Machine-learning estimates, not calculations

estimated r2SCAN+rVV10 gives LaMg$_{2}$ (110) [Fd-3m] grown on Th (110) [Fm-3m] an interfacial work of separation of 2.1 J/m^2.

estimated r2SCAN+rVV10 gives TaSb$_{2}$ (10-1) [C2/m] grown on ScNi$_{2}$ (110) [Fd-3m] an interfacial work of separation of 2.4 J/m^2.

estimated r2SCAN+rVV10 predicts that PbTiO$_{3}$ (100) [Pm-3m] grown on Xe (110) [Fm-3m] has an interfacial work of separation of 0.2 J/m^2.

estimated r2SCAN+rVV10 predicts that Fm-3m K2SiF6(110) on Cmce BaSiN2(010) has an interfacial work of separation of 0.4 J/m^2.

estimated r2SCAN+rVV10 predicts that TaBO$_{4}$ (100) [I4$_{1}$/amd] grown on SrMg$_{2}$N$_{2}$ (0001) [P-3m1] has an interfacial work of separation of 1.6 J/m^2.

estimated r2SCAN+rVV10 predicts that Al (001) in contact with Sr-terminated SrZrO$_{3}$ (010) (remark: this method failed a lab check: a work of adhesion's change between two substrates) has an interfacial work of separation of 1.1 J/m^2.

estimated r2SCAN+rVV10 predicts that Pm-3m BaNbO3(100) on Pm-3m SrHg(111) has an interfacial work of separation of 1.4 J/m^2.

estimated r2SCAN+rVV10 gives P4/mcc TaTe4(100) on P21/c Ag2SiS3(001) (remark: this method failed a lab check: work of separation) an interfacial work of separation of 0.4 J/m^2.

estimated r2SCAN+rVV10 predicts that Pm-3n V3Si(100) on Pa-3 RuTe2(100) (remark: this method failed a lab check: work of separation) has an interfacial work of separation of 2.8 J/m^2.

estimated r2SCAN+rVV10 gives Pm-3m RuAl(100) on Pm-3m BaMoO3(110) an interfacial work of separation of 2.6 J/m^2.

estimated r2SCAN+rVV10 predicts that P-4m2 InGaP2(100) [zincblende (110)] on F-43m GaN(110) has an interfacial work of separation of 1.5 J/m^2.

estimated r2SCAN+rVV10 gives Al (110) [Fm-3m] grown on AcH$_{2}$ (110) [Fm-3m] an interfacial work of separation of 1 J/m^2.

estimated r2SCAN+rVV10 predicts that SrPd$_{2}$ (100) [Fd-3m] grown on Yb (110) [Fm-3m] has an interfacial work of separation of 2.5 J/m^2.

estimated r2SCAN+rVV10 predicts that Gd$_{2}$BiO$_{2}$ (101) [I4/mmm] grown on Rh (110) [Fm-3m] has an interfacial work of separation of 2.6 J/m^2.

estimated r2SCAN+rVV10 gives YAg (110) [Pm-3m] grown on MgPd (110) [Pm-3m] an interfacial work of separation of 2.3 J/m^2.

estimated r2SCAN+rVV10 gives Pm-3m YZn(100) on R-3m Pt2Te3(0001) an interfacial work of separation of 2.1 J/m^2.